| crystal | functional | remark | formation energy [eV/atom] |
|---|---|---|---|
| amorphous 62.6Ga2O3·37.4SiO2 | ML-r2SCAN+rVV10 | a learned potential made the glass | -2.23 |
| amorphous Hf66Si23Zr11 oxide | ML-r2SCAN+rVV10 | a learned potential made the glass | -3.53 |
| amorphous Ge46Si35Te11P8 oxide | ML-r2SCAN+rVV10 | a learned potential made the glass | -2.14 |
| amorphous Mo83Si5B12 | ML-r²SCAN | a learned potential made the glass | 0.15 |
| amorphous W36Zn27N37 | ML-r²SCAN | a learned potential made the glass | 0.01 |
| amorphous Si0.75B0.25O1.272N0.402 | ML-r2SCAN+rVV10 | a learned potential made the glass | -2.34 |
| amorphous 72.3SiO2·20.5Y2O3·7.2HfO2 | ML-r2SCAN+rVV10 | a learned potential made the glass | -3.32 |
| amorphous Ir47Cr26Co17Ta10 | ML-r²SCAN | a learned potential made the glass | 0.00 |
| amorphous Al51La49 oxynitride with 23% N | ML-r2SCAN+rVV10 | a learned potential made the glass | -2.98 |
| amorphous B57Si38P5 oxide | ML-r2SCAN+rVV10 | a learned potential made the glass | -2.69 |
| amorphous Co51Nb25Ni12Mo12 | ML-r²SCAN | a learned potential made the glass | 0.09 |
| amorphous In41As31Te28 | ML-r2SCAN+rVV10 | a learned potential made the glass | -0.18 |
| amorphous Zn51Sn19Ga18In12 oxide | ML-r2SCAN+rVV10 | a learned potential made the glass | -1.72 |
| amorphous 94La2O3·6Y2O3 | ML-r2SCAN+rVV10 | a learned potential made the glass | -3.66 |
| amorphous Ge40Sb22Se38 | ML-r2SCAN+rVV10 | a learned potential made the glass | -0.04 |
| amorphous Fe62Mo14Co8B16 | ML-r²SCAN | a learned potential made the glass | 0.11 |
| amorphous N53Mo47 oxide | ML-r2SCAN+rVV10 | a learned potential made the glass | -1.74 |
| amorphous Mo54Au17Si29 | ML-r²SCAN | a learned potential made the glass | 0.02 |
| amorphous Al0.72Zr0.28O1.255N0.257 | ML-r2SCAN+rVV10 | a learned potential made the glass | -2.99 |
| amorphous 77Ga2O3·16La2O3·7Nb2O5 | ML-r2SCAN+rVV10 | a learned potential made the glass | -2.38 |
| amorphous Ir64Nb14B8P14 | ML-r²SCAN | a learned potential made the glass | -0.30 |
| amorphous Al61Au39 oxide | ML-r2SCAN+rVV10 | a learned potential made the glass | -2.39 |
| amorphous Si65Ti35 oxide | ML-r2SCAN+rVV10 | a learned potential made the glass | -3.05 |
| amorphous Ge2Si32Te66 | ML-r2SCAN+rVV10 | a learned potential made the glass | 0.03 |